Estimates for ideal, clean interfaces

Within ML-predicted r2SCAN+rVV10, rutile-type IrO2(110) with a tetragonal Ti4O5(001) overlayer is found to have a work of separation of 4.5 J/m².
Within ML-predicted r2SCAN+rVV10, Pm-3m LaPd3(100) on P63/mmc PtSb(10-10) is found to have a work of separation of 2.4 J/m².
Within ML-predicted r2SCAN+rVV10, face-centered cubic Rh(100) with a fluorite-type DyH2(110) overlayer is found to have a work of separation of 3.1 J/m².
Within ML-predicted r2SCAN+rVV10, tetragonal AgTcO4(001) with an orthorhombic GeAsSe(001) overlayer is found to have a work of separation of 0.4 J/m².